# Learned estimates of DFT results for possibly hypothetical materials

Li2CaP4O12 in P4/nbm, #125 by ML-DFT (r2SCAN) → m*_pol (electron) 0.93 m_e
MgGeN2 in I-42d, #122 by ML-DFT (r2SCAN) → m*_pol (electron) 0.287 m_e
SrGa2O4 in P4122, #91 by ML-DFT (r2SCAN) → m*_pol (electron) 0.54 m_e
Sr5(GaO3)3Cl in C2221 by ML-DFT (r2SCAN) → m*_pol (electron) 0.70 m_e
La2YScS3O3 in Pnma, #62 by ML-DFT (r2SCAN) → m*_pol (electron) 1.80 m_e
FrHoTe2 in R-3m, #166 by ML-r2SCAN+rVV10 and r2SCAN → m*_pol (electron) 0.57 m_e
Hg4CoSbO8 in P-1, #2 by ML-r2SCAN+U → m*_pol (electron) 0.61 m_e
BaNa2SiSe2S2 in P21/c, #14 by ML-r2SCAN+rVV10 and r2SCAN → m*_pol (electron) 0.99 m_e
ZnGe(BO3)2 in R-3, #148 by ML-DFT (r2SCAN) → m*_pol (electron) 0.87 m_e
GaRhO3 in P63/mmc, #194 by ML-DFT (r2SCAN) → m*_pol (electron) 0.75 m_e
Ga2GeO4 in Pnma, #62 by ML-DFT (r2SCAN) → m*_pol (electron) 0.95 m_e
K2LiTlF6 in Fm-3m by ML-DFT (r2SCAN) → m*_pol (electron) 2.99 m_e